Crystal & Theory & Remark & Unrelaxed work of separation [J/m²] \\
\hline
CdPt on top of ZrO2 & ML-r2SCAN & a learned potential made the glass & 1.10 \\